Q: What does ML-r²SCAN+rVV10 with HSE06 band edges give for a cubic VRh3 (111) contact on orthorhombic Ag3PS4 (110) (remark: this method failed a lab check)?
A: The electron injection barrier is 1.10 eV.

Q: What does ML-r²SCAN with HSE06 band edges give for the diamond (001)/Mg2Au interface (remark: this method failed a lab check)?
A: The electron injection barrier is 4.55 eV.

Task: estimate the ML-r2SCAN result for bromine in copper at 800 K.
Answer: GB segregation free energy -1.10 eV

Task: estimate the ML-r2SCAN result for Ir5Li9Na6O15 in P-1 (remark: without LO-TO splitting).
Answer: ω_max(Γ) 706 1/cm

Q: What does ML-r²SCAN+rVV10 give for BeCdTe2 in P6_3mc (temperature: 300)?
A: The lattice contribution to the thermal conductivity at 300 K (directional average, single isotope per element, r2SCAN + BTE) is 7.8 W m⁻¹ K⁻¹.

Task: estimate the ML-r2SCAN result for a (20-21)-oriented Ni3YSi2 surface in P6/mmm.
Answer: work function 4.02 eV

Task: estimate the ML-r2SCAN result for glassy zirconium-nickel-boron (57 at.% Zr, 24 at.% Ni and 19 at.% B) (remark: a learned potential made the glass; the modulus is about 15% above a fully relaxed glass's).
Answer: elastic modulus (E) 96 GPa

Q: What does ML-r²SCAN+rVV10 with HSE06 band edges give for trigonal Mg3Sb2 (0001) on a tetragonal AlInAs2 (100) [zincblende (110)] substrate?
A: The valence-band offset (Mg3Sb2 minus AlInAs2) is 0.44 eV.

Q: What does ML-HSEsol give for Ca2BaP2 in Pnma?
A: The formation energy is -1.25 eV/atom.

Task: estimate the ML-r²SCAN+rVV10 result for NbNa3S4 in Pnma (remark: without LO-TO splitting).
Answer: ω_max(Γ) 458 1/cm

Q: What does ML-r2SCAN give for a (101)-oriented Sr4CaO5 surface in C2/m (from the bulk band edges)?
A: The IP is 4.03 eV.

Task: estimate the ML-r²SCAN+rVV10 with HSE06 band edges result for the single-layer BiOCl/graphite interface (remark: this method failed a lab check).
Answer: electron injection barrier -0.01 eV

Q: What does ML-r²SCAN+rVV10 give for a film of Ag (001) on LiCl (001) (rock salt structure) (remark: this method failed a lab check)?
A: The work of separation (WoS) is 0.37 J/m^2.

Task: estimate the ML-r²SCAN+rVV10 result for monoclinic NbAs2 (20-1) on a cubic Lu2O3 (110) substrate (remark: this method failed a lab check).
Answer: work of interfacial separation 0.97 J/m^2

Task: estimate the ML-r²SCAN+rVV10 with HSE06 band edges result for cubic CsF (110) on an orthorhombic Cu2CdSiSe4 (010) substrate.
Answer: valence-band offset (CsF minus Cu2CdSiSe4) -2.64 eV

Task: estimate the ML model of a learned potential result for arsenic-antimony-tellurium glass (31 at.% As, 12 at.% Sb and 57 at.% Te).
Answer: mass per unit volume 5.63 g cm⁻³

Q: What does ML-r2SCAN give for BiSF in P4/nmm?
A: The effective mass of holes is 0.66 mₑ.

Task: estimate the ML-r2SCAN result for Sn2VTi3N2 in P3m1.
Answer: ħω_p 3.95 eV

Task: estimate the ML-r2SCAN result for TaRu2Sb in I4/mmm.
Answer: ħω_p 3.38 eV

Q: What does ML-r²SCAN0 give for RbSbB2O6 in Pmn21?
A: The ion-clamped dielectric constant is 2.58.

Q: What does ML-r²SCAN+rVV10 give for ZrMnSi2 in Cmcm?
A: The estimated band gap is 0.00 eV.

Q: What does ML-r²SCAN+U give for MnNiH3F3 in P-1 (remark: without LO-TO splitting)?
A: The ω_max(Γ) is 2658 1/cm.

Q: What does ML-r²SCAN+U give for TaVO2 in Cmcm?
A: The formation energy is -2.10 eV/atom.

Task: estimate the ML-r²SCAN+rVV10 with HSE06 band edges result for a tetragonal Nb3B2 (100) contact on tetragonal CuInTe2 (110) (remark: this method failed a lab check).
Answer: electron injection barrier 0.33 eV

Q: What does an ML model of a dielectric-dependent hybrid + spin-orbit coupling give for a β-(AlxGa1−x)2O3 (x = 0.625)/β-(AlxGa1−x)2O3 (x = 0.75) heterostructure, (−201) orientation, at the in-plane lattice constant of β-Ga2O3 (remark: this method failed a lab check)?
A: The conduction-band offset (β-Al1.5Ga0.5O3 minus β-Al1.25Ga0.75O3) is 0.18 eV.

Task: estimate the ML-r²SCAN with HSE06 band edges result for Ti2AlC on Ge(110) (remark: this method failed a lab check).
Answer: electron injection barrier 0.42 eV

Q: What does ML-HSE06 give for Fe2ZnLa2PbO9 in P2_1/c?
A: The total (electronic + ionic) dielectric constant is 26.3.

Q: What does ML-r2SCAN give for a neutral vacancy on the technetium sublattice (VTc) in Tc4ZrSc in F-43m (technetium-rich environment)?
A: The E_f is 2.16 eV.

Q: What does ML-r2SCAN give for an amorphous SiO2/HfO2 gate stack with GeO_x dipole layer (remark: a learned potential made the glass; this method failed a lab check; the HfO2 is largely crystalline)?
A: The threshold voltage shift is -0.060 V.

Task: estimate the ML-r²SCAN+rVV10 result for Sb3S5 in R-3m.
Answer: estimated band gap 0.00 eV

Q: What does ML-r²SCAN+rVV10 with HSE06 band edges give for P42/mnm GeO2(100) on P42/mnm SnO2(101), fit 4?
A: The valence-band offset (GeO2 minus SnO2) is 0.16 eV.

Task: estimate the ML-r2SCAN result for Mg-doped SiO2 glass (14 cation % Mg) (remark: a learned potential made the glass).
Answer: formation energy -2.90 eV/atom